Neural-network predictions for known or invented materials (not simulated directly).

Calculations on amorphous Zr-Y-O-N (cation ratio Zr:Y = 65:35, N/(N+O) = 0.26) with ML-DFT (r2SCAN) (remark: a learned potential made the glass) yield a DC dielectric constant of 24.
With ML-DFT (PBEsol), we obtain for the (310) face of Mg₃NRh (Pm3̄m, cubic) a specific surface energy of 1.4 J/m^2.